Surrogate-model predictions for real and hypothetical materials (not calculations).

When orthorhombic Sc3CoAl5 (Amm2) is calculated with ML-DFT-r2SCAN, the rigidity modulus is 70 GPa.

When the (10-1) facet of monoclinic C6H8N4O (C2/c) is calculated with ML-r²SCAN+rVV10, the ionization potential (IP) is 5.62 eV.

When cubic KZnF3 (100) covered by rhombohedral Ti5Al2C3 (0001) is calculated with ML-r²SCAN+rVV10 with HSE06 band edges (remark: this method failed a lab check), the electron barrier height is 1.15 eV.

When trigonal BaCo2F6 (P-31m) is calculated with ML-r²SCAN+U (remark: without LO-TO splitting), the top zone-centre optical mode is 442 cm⁻¹.

When Im-3m V(110) on I-42m Cu2CdSiTe4(110) is calculated with ML-r²SCAN+rVV10 (remark: this method failed a lab check), the interfacial work of separation is 2.53 J/m2.

When the (001) facet of tetragonal ZrCo2B2 (I4/mmm) is calculated with ML-DFT-r2SCAN, the surface energy per unit area is 2.82 J/m2.

We ran ML-r²SCAN+rVV10 on a hexagonal Pd2Si (11-21)/cubic ZnS (110) stack, coincidence cell 3 (remark: this method failed a lab check) and found that its interfacial work of separation is 0.89 J/m2.

We ran ML-DFT-r2SCAN on the (201) facet of orthorhombic MnCu5 (Cmmm) and found that its E_vac − EF is 4.55 eV.